Estimates from a network trained on simulations for known or invented materials (not first-principles results):

Sr3In2O6 [I4/mmm] | ML-HSE06 | ε∞: 3.7
Ce2Cs2PaS6 [#12] | ML-r²SCAN and r²SCAN+rVV10 | ε∞: 4.7